Machine-learning estimates, not calculations

cubic YB12(100) on top of hexagonal Sr(0001) by ML-r2SCAN+rVV10 => separation work 2.26 J/m²